formula	symmetry	functional	wavelength at the reflectance minimum [nm]
YMgMnZn5	Pm	ML-r2SCAN	529
BaY2Al6	P6/mmm, No. 191	ML-r2SCAN	514
Sc5V3ZnTe5	I4/m, No. 87	ML-r2SCAN+rVV10	518
YMg2Ag4Zn	R-3m, No. 166	ML-r2SCAN	464
Hf6SiAs5	C2/m	ML-r2SCAN	574
Y3MgZn8	Amm2	ML-r2SCAN	490
Ba7MnIn42Fe4Ag7	P4/mmm	ML-r2SCAN	520
HfTiMoRh	P4mm	ML-r2SCAN	445
Sn2PtGa3	Pmm2, No. 25	ML-r2SCAN	549
vanadium trialuminide	Fm-3m, No. 225	ML-r2SCAN	492
LiNiPdSb	P4/nmm, No. 129	ML-r2SCAN	537
Sr2CuRh3	Pmm2, No. 25	ML-r2SCAN	559
V2Co2Pt	P4/mbm, No. 127	ML-r2SCAN	623
Hf3Bi	I-4, No. 82	ML-r2SCAN	486
Ga4FeCoNi6Sn2	F-43m, No. 216	ML-r2SCAN	463
Hf2BiPt	P63/mmc	ML-r2SCAN	477